Machine-learning estimates, not calculations

We ran ML-estimated r2SCAN on diffusing Ge interstitials in charge state +2 in HfSiO4 (zircon-type) and found that its migration barrier is 0.82 eV. When interstitial Si in charge state 0 in YOF (space group R-3m) (rhombohedral) is calculated with surrogate r2SCAN, the diffusion barrier is 1.42 eV. We ran surrogate r2SCAN on C-site Sn with an adjacent C vacancy carrying total charge -2 in SiC (space group F-43m) (3C) and found that its migration enthalpy is 5.03 eV. When niobium migration by the interstitial mechanism in GaN (space group P63mc) (wurtzite, charge +2) is calculated with ML-r2SCAN, the migration barrier is 1.57 eV. When mobile interstitial Nb with charge +2 in bulk 2H-MoS2 is calculated with estimated HSE06, the long-range migration barrier is 1.62 eV. We ran ML-HSE06 on interstitial Bi [+3] in Si3N4 (β-phase) and found that its long-range migration barrier is 0.38 eV. When Be_Zn with a neighbouring V_Zn with charge -2 in ZnS (space group F-43m) (zinc-blende) is calculated with surrogate r2SCAN, the hopping barrier for long-range diffusion is 1.54 eV. When Ta interstitial in the +1 charge state in zinc-blende ZnSe is calculated with ML-estimated r2SCAN, the long-range migration barrier is 1.1 eV.